None of the values below was calculated or measured; each is a machine-learned estimate of what the named method would yield. Some random noise has been added.

For the Ba(110)/Ni2Si(210) (Co2Si structure) junction incorporating O impurities at 1.0e15 cm⁻² (remark: not checked against measurements), the ML-estimated r2SCAN relaxed work of adhesion is 0.5 J/m2.
Here the defect-defect binding energy for a single Pt atom replacing Ga and the Ga vacancy on neighbouring sites in Ga2O3 (C2/m) (remark: all defects neutral) is given by ML-estimated HSE06 as about 1.1 eV.
Going by ML-estimated r2SCAN, the interfacial segregation energy for the Cr/Si(111) interface with Al at an interstitial site (remark: an idealized interface) should be -2.6 eV.
With exchange and correlation described by ML-estimated r2SCAN, the impurity-modified work of separation for the interface between Rh(111) and PtCoO2(11-20) (delafossite structure) containing 4.3 atoms/nm² of N (remark: not checked against measurements) is 1.9 J/m².
In this work, the pair stabilization energy (energy saved by combining two neutral defects into a neutral complex) for S occupying one Si site in the first coordination shell of Ag occupying one Si site in SiGe (F-43m) at the ML-estimated HSE06 level is 1.11 eV.
Within ML-estimated HSE06, the interstitial binding energy (relative to the existing neutral cluster and a distant neutral interstitial, positive if bound) for a single Hf interstitial attached to the N3V complex in germanium comes to 4.46 eV.
For the binding energy (neutral pair relative to its separate neutral parts, positive if bound) of a pair of adjacent defects in ZnSe comprising As substituting for Se and interstitial Cu, ML-estimated HSE06 yields 2.56 eV.
Applied to P on a host lattice site at an interface site in the CoSi/SiGe(001) stack (remark: an idealized interface), ML-estimated r2SCAN gives the interface segregation energy (lowest-energy interface site minus semiconductor bulk site) as -0.75 eV.
Within ML-estimated r2SCAN, the segregation energy (minimum dopant energy over interface sites minus its energy within the semiconductor) for substitutional Al on the Si site at the junction of amorphous Sc0.9Al0.1O1.5 and Si(001) (remark: an idealized interface; a learned potential made the glass) comes to -1.0 eV.
The ML-estimated HSE06 functional places the binding energy (drop in energy from two distant neutral defects to one neutral pair) for one W atom in an interstitial position as a nearest neighbour of a substitutional La atom in silicon at 2.4 eV.
We consider one Al atom in an interstitial position at the buried interface of Pt2Si (ThH2 type)-covered Si(111) (remark: an idealized interface), for which the ML-estimated r2SCAN interfacial segregation energy (energy at the preferred interface site, taking the semiconductor interior as zero) is about -3.2 eV.
The entry for Fe(110) on Al-ended γ-LiAlO2-type LiAlO2(101) with H at 8.4 atoms per nm² where the two meet (remark: this method failed a lab check: a work of adhesion's change between two substrates) records the ML-estimated r2SCAN+rVV10 relaxed separation work (lower of the values for leaving the impurity on the film or on the substrate) as 1.3 J/m².
[ML-estimated r2SCAN] The best-site segregation energy (interface minus semiconductor interior) for substitutional C located at the Ge(001)/Y5Si3 (Mn5Si3 type) boundary (remark: an idealized interface) is about -0.8 eV.
ML-estimated HSE06 predicts the neutral binding energy (referenced to the two isolated neutral defects, positive if pairing is favoured) for the 1NN complex of the Se_O substitutional defect with the Co-on-In substitution in InGaZnO4 to be about 1.06 eV.
Entry for Co(0001) bonded to La2SiO5(100) (X1 oxyorthosilicate structure) with a sheet density of 6.7e14 F atoms per cm² in between (remark: this method failed a lab check: a work of adhesion's change between two substrates): ML-estimated r2SCAN+rVV10 relaxed separation work (lower of the values for leaving the impurity on the film or on the substrate) = 0.9 J/m2.
What does ML-estimated r2SCAN give for the interfacial segregation energy (energy at the preferred interface site, taking the semiconductor interior as zero) of Mg on a host lattice site at the interface between IrGa and Si(110) (remark: an idealized interface)? about -4.0 eV.
Method: ML-estimated HSE06; property: pairing energy (isolated neutral defects minus neutral pair, positive if bound); structure: a complex of the C_i defect and one F atom in place of a host O atom at nearest-neighbour separation in HfO2 (Pca21); value: 2.45 eV.
Property: interface segregation energy (referenced to the dopant inside the semiconductor, negative if the best interface site attracts it); system: an extra F atom between lattice sites at an interface site in the amorphous AlO1.29N0.14/Si(001) stack (remark: an idealized interface; a learned potential made the glass); ML-estimated r2SCAN value: about -1.5 eV.
